Approximate values: calculated results with some random noise added.

Here the (0/2−) CTL above the VBM for the vacancy-Y pair (VO–YLa) in hexagonal La₂O₃ is given by approximate r2SCAN as about 4.6 eV.
Approximate r2SCAN with HSE06 band edges puts the barrier height Φ_Bp for Er₃Si₅/BAs(001) (remark: this method failed a lab check: a barrier's change between two contacts on one III–V crystal; this method failed a lab check: a barrier's change between two nitrides or other such compounds on Si or Ge; 4f levels left out) at about 0.96 eV.
The short answer is that the approximate HSE06 association energy (neutral pair from neutral constituents, positive = bound) for Mg on Ti's site next to a vacancy of O in rutile TiO2 (P42/mnm) (remark: sensitive to the host's soft mode) is about 5.75 eV.
The entry for the P-La pair (PSi–LaHf) in zircon-type HfSiO₄ records the approximate PBE0 (1+/0) CTL above the VBM as about 0.8 eV.
Question: For interstitial P diffusion in zinc-blende GaAs (F-43m, q=-1), what is the 3D migration barrier in approximate HSE06? Answer: 0.87 eV.
The CBM of Al₀.₆₂₅Ga₀.₃₇₅N relative to Al₀.₇₅Ga₀.₂₅N for the AlₓGa₁₋ₓN (x = 0.75)/AlₓGa₁₋ₓN (x = 0.625) interface, pseudomorphic on AlN(0001), according to approximate HSE06 + spin-orbit coupling, is about -0.13 eV.
Note that the approximate r2SCAN with HSE06 band edges barrier height Φ_Bn for RhBi₂/ZnO(0001) (remark: this method failed its lab check) is about -0.6 eV.
In approximate r2SCAN, the VBM of Al₀.₂₅Ga₀.₇₅N relative to GaN associated with the Al₀.₂₅Ga₀.₇₅N/GaN(0001) interface is about -0.1 eV.
For the CBM of CdCl₂ relative to WSSe of 1L-CdCl₂/1L-WSSe, approximate r2SCAN+rVV10 with HSE06 band edges yields -0.59 eV.
Our approximate r2SCAN+rVV10 with HSE06 band edges estimate of the VBM of GaP relative to Sr₂ZnN₂ for GaP(100) (F-43m) deposited on Sr₂ZnN₂(001) (I4/mmm) is about 0.11 eV.
Approximate r2SCAN lowest total energy found for defects 4.27 Å apart minus that of the nearest pair in the 0 charge state for the Y-F pair (YTi–FO) in anatase (TiO₂): about 0.00 eV.
What does approximate r2SCAN+rVV10 give for the W_sep of the Zr₅Te₄(110) (I4/m)/GaAs(110) (F-43m) interface (remark: this method failed a lab check: work of separation)? 0.5 J/m2.
Question: For interstitial Mg diffusion in rutile SnO₂ (P4₂/mnm, q=+2), what is the upper limit on E_mig for 3D diffusion in approximate r2SCAN? Answer: 2.5 eV.
The short answer is that the approximate r2SCAN+rVV10 with HSE06 band edges barrier height Φ_Bp for the TaB₂(0001) (P6/mmm)/GaN(10-10) (P6₃mc) interface (remark: this method failed a lab check: a barrier's change between two metals on one substrate) is 2.5 eV.
For reference, the approximate HSE06 barrier to migration along the (0 0 1) plane for Fe migration by the interstitial mechanism in GaN (P63mc, wurtzite, charge +1, unpaired electrons: 3) is about 0.44 eV.
For the CBM of AlAs relative to Al₀.₃₇₅Ga₀.₆₂₅As₀.₉₃₇₅P₀.₀₆₂₅ for the Al₀.₃₇₅Ga₀.₆₂₅As₀.₉₃₇₅P₀.₀₆₂₅/AlAs interface, pseudomorphic on GaAs(001), the approximate HSE06 + spin-orbit coupling value is -0.25 eV.
